At the ML-HSE06 level, BaYZnNbO6 (#1) shows an optical refractive index of 2.07.
According to ML-r2SCAN+rVV10, La2Y2CoSb2 (Pca21) has a width of the hyperbolic frequency range of 0.000 eV.